## Ca2SrAs2 (space group P21/c), (100) surface
ML-r2SCAN+rVV10 results
IP: 3.5 eV

## (1 1 0)-oriented S4SbTl3 surface (space group P-1)
ML-r2SCAN+rVV10 results
IP: 5.1 eV

## (0 0 1)-oriented BrIMg surface (space group Pnma)
ML-r2SCAN+rVV10 results
IP: 6.9 eV

## (0 0 1)-oriented CdCu2Se4Si surface (space group P-42m)
ML-r2SCAN meta-GGA results
IP: 4.9 eV

## nickel chromium oxide (NiCr2O7) (space group P63/m), (10-10) facet
ML-r2SCAN+U results
IP: 8.5 eV

## titanium rhodium iridium arsenide (Ti2RhIrAs2) (space group Pm), (1 0 1) facet
ML-r2SCAN+rVV10 results
IP: 4.4 eV

## (0 1 0)-oriented Ag2GeTe4Tl2 surface (space group Fmm2)
ML-r2SCAN+rVV10 results
IP: 4.5 eV

## (0001)-oriented S6Si2Zr surface (space group P-31m)
ML-r2SCAN meta-GGA results
IP: 6.7 eV

## barium yttrium magnesium oxide (BaY2MgO5) (space group Pnma), (0 1 1) facet
ML-r2SCAN+rVV10 results
IP: 4.7 eV

## hafnium tungsten nitride (HfW2N4) (space group Pbcn), (1 0 0) facet
ML-r2SCAN meta-GGA results
IP: 2.6 eV

## (0001)-oriented N4Si2Sn surface (space group R-3)
ML-r2SCAN meta-GGA results
IP: 5.4 eV

## (1 1 0)-oriented orthorhombic Cu2S4SiZn surface
ML-r2SCAN+rVV10 results
IP: 5.1 eV